Neural-network predictions for known or invented materials (not first-principles results).

Q: What does ML-DFT-r2SCAN give for TmPdAs (F-43m)?
A: The lattice vibrational free energy at 1000 K is -454 meV per atom.

Task: estimate the ML-r²SCAN+U result for triclinic Mg3CoRhO6 (P-1, No. 2).
Answer: lattice vibrational free energy at 1000 K -179 meV per atom